{"formula": "orthorhombic Dy2BaS4", "sg": "Pnma", "case": "at 300 K", "xc": "ML-r2SCAN", "isotope-pure lattice thermal conductivity (LTC) [W/m·K]": 3.3}
{"formula": "orthorhombic MgAg2SiS4", "sg": "Pmn21", "xc": "ML-r²SCAN+rVV10", "directionally averaged lattice thermal conductivity κl at 300 K for a monoisotopic composition (Peierls–Boltzmann equation, r2SCAN) [W/m·K]": 0.95}
{"formula": "cubic GaBF4", "sg": "P213", "case": "temperature: 300", "xc": "ML-r2SCAN", "directionally averaged lattice thermal conductivity κl at 300 K for a monoisotopic composition (Peierls–Boltzmann equation, r2SCAN) [W/m·K]": 0.50}
{"formula": "monoclinic Mo2LaO7F", "sg": "P2/c", "case": "at 300 K", "xc": "ML-r2SCAN", "isotope-pure lattice thermal conductivity (LTC) [W/m·K]": 1.70}
{"formula": "triclinic RbCs2H6", "sg": "P1", "case": "at 300 K", "xc": "ML-r2SCAN", "isotope-pure lattice thermal conductivity (LTC) [W/m·K]": 0.97}
{"formula": "monoclinic Hf6Rb2S13", "sg": "C2/m", "case": "at 300 K", "xc": "ML-r2SCAN", "isotope-pure lattice thermal conductivity (LTC) [W/m·K]": 1.68}
{"formula": "Be3SeS2", "sg": "P21", "xc": "ML-r2SCAN", "directionally averaged lattice thermal conductivity κl at 300 K for a monoisotopic composition (Peierls–Boltzmann equation, r2SCAN) [W/m·K]": 50}
{"formula": "rhombohedral CoBa2Si2O7", "sg": "R3m", "case": "at 300 K", "xc": "ML-r²SCAN+U", "isotope-pure lattice thermal conductivity (LTC) [W/m·K]": 2.29}
{"formula": "hexagonal MoW3S8", "sg": "P-6m2", "case": "at 300 K", "xc": "ML-r²SCAN+rVV10", "isotope-pure lattice thermal conductivity (LTC) [W/m·K]": 140}
{"formula": "Al4SiO8", "sg": "C2/m", "xc": "ML-r2SCAN", "directionally averaged lattice thermal conductivity κl at 300 K for a monoisotopic composition (Peierls–Boltzmann equation, r2SCAN) [W/m·K]": 27.9}
{"formula": "triclinic Mo6La2S9", "sg": "P-1", "case": "at 300 K", "xc": "ML-r²SCAN+rVV10", "isotope-pure lattice thermal conductivity (LTC) [W/m·K]": 2.62}
{"formula": "tetragonal ZnBa2N2", "sg": "I4/mmm", "case": "at 300 K", "xc": "ML-r2SCAN", "isotope-pure lattice thermal conductivity (LTC) [W/m·K]": 2.84}